# Learned estimates of DFT results for known or invented materials (not simulated directly)

With ML-DFT (r2SCAN), we obtain for a (0001)-oriented surface of Co3Mn (P63/mmc, no. 194) a specific surface energy of 2.09 J/m^2.